1. glassy (SiO2)0.649(Al2O3)0.257(B2O3)0.095: ML-r2SCAN (remark: a learned potential made the glass) total dielectric constant (electronic + ionic) 4.9
2. glassy Fe5Si95 (density 2.399 g/cm³): ML-r2SCAN (remark: a learned potential made the glass) total dielectric constant (electronic + ionic) 18
3. amorphous Al48Bi46B6 oxide: ML-r2SCAN (remark: a learned potential made the glass) total dielectric constant (electronic + ionic) 16
4. glassy Si0.89Sr0.11O0.374N1.011: ML-r2SCAN (remark: a learned potential made the glass) total dielectric constant (electronic + ionic) 9
5. amorphous La58B33Li9 oxide: ML-r2SCAN (remark: a learned potential made the glass) total dielectric constant (electronic + ionic) 18
6. glassy Hf0.79Si0.11Al0.1O1.671N0.186: ML-r2SCAN (remark: a learned potential made the glass) total dielectric constant (electronic + ionic) 17
7. amorphous Ni74Bi17Ti9 oxide: ML-r2SCAN (remark: a learned potential made the glass) total dielectric constant (electronic + ionic) 17
8. glassy (In2O3)0.46(SiO2)0.277(HfO2)0.263: ML-r2SCAN (remark: a learned potential made the glass) total dielectric constant (electronic + ionic) 14
9. glassy Si0.8Zr0.09B0.06Ca0.05O1.28N0.427: ML-r2SCAN (remark: a learned potential made the glass) total dielectric constant (electronic + ionic) 6.2
10. glassy As8Te37Se55: ML-r2SCAN (remark: a learned potential made the glass) total dielectric constant (electronic + ionic) 21
11. amorphous Hf87Si13 oxynitride with 43% N: ML-r2SCAN (remark: a learned potential made the glass) total dielectric constant (electronic + ionic) 22
12. amorphous Si62K28Zr10 oxide: ML-r2SCAN (remark: a learned potential made the glass) total dielectric constant (electronic + ionic) 6.3
13. amorphous La67W16Hf11N6 oxide: ML-r2SCAN (remark: a learned potential made the glass) total dielectric constant (electronic + ionic) 22
14. amorphous P62In38 oxide: ML-r2SCAN (remark: a learned potential made the glass) total dielectric constant (electronic + ionic) 8
15. glassy (Nb2O5)0.93(Sc2O3)0.07: ML-r2SCAN (remark: a learned potential made the glass) total dielectric constant (electronic + ionic) 23
16. amorphous Si37B36P27 oxide: ML-r2SCAN (remark: a learned potential made the glass) total dielectric constant (electronic + ionic) 4.0
17. amorphous Al50Sr36Hf14 oxide: ML-r2SCAN (remark: a learned potential made the glass) total dielectric constant (electronic + ionic) 11
18. glassy (HfO2)0.8(TiO2)0.174(Sc2O3)0.026: ML-r2SCAN (remark: a learned potential made the glass) total dielectric constant (electronic + ionic) 21
19. glassy (SiO2)0.549(TiO2)0.309(P2O5)0.143: ML-r2SCAN (remark: a learned potential made the glass) total dielectric constant (electronic + ionic) 6.5
20. glassy Ga0.67Si0.33O0.666N0.666: ML-r2SCAN (remark: a learned potential made the glass) total dielectric constant (electronic + ionic) 11
21. glassy Al0.61Si0.35B0.04O0.82N0.57: ML-r2SCAN (remark: a learned potential made the glass) total dielectric constant (electronic + ionic) 8
22. glassy (In2O3)0.7(Ta2O5)0.19(Al2O3)0.11: ML-r2SCAN (remark: a learned potential made the glass) total dielectric constant (electronic + ionic) 17
23. glassy Al0.45La0.26Hf0.19Si0.1O1.097N0.366: ML-r2SCAN (remark: a learned potential made the glass) total dielectric constant (electronic + ionic) 16
24. glassy (Al2O3)0.37(GeO2)0.37(HfO2)0.26: ML-r2SCAN (remark: a learned potential made the glass) total dielectric constant (electronic + ionic) 10
25. amorphous B65C31Si4 at 2.475 g/cm³: ML-r2SCAN (remark: a learned potential made the glass) total dielectric constant (electronic + ionic) 15
26. amorphous Si65Hf29Al6 oxide: ML-r2SCAN (remark: a learned potential made the glass) total dielectric constant (electronic + ionic) 6.5
27. amorphous Si76Pt12Ir12 oxide: ML-r2SCAN (remark: a learned potential made the glass) total dielectric constant (electronic + ionic) 4.9
28. amorphous Zn45Mo22In21Zr12 oxide: ML-r2SCAN (remark: a learned potential made the glass) total dielectric constant (electronic + ionic) 17
29. amorphous In74Ge26 oxide: ML-r2SCAN (remark: a learned potential made the glass) total dielectric constant (electronic + ionic) 14
30. amorphous Sb69Li31 oxynitride with 50% N: ML-r2SCAN (remark: a learned potential made the glass) total dielectric constant (electronic + ionic) 20
31. glassy (TeO2)0.824(Ta2O5)0.176: ML-r2SCAN (remark: a learned potential made the glass) total dielectric constant (electronic + ionic) 23
32. glassy Si0.51Al0.49O1.434N0.214: ML-r2SCAN (remark: a learned potential made the glass) total dielectric constant (electronic + ionic) 6.5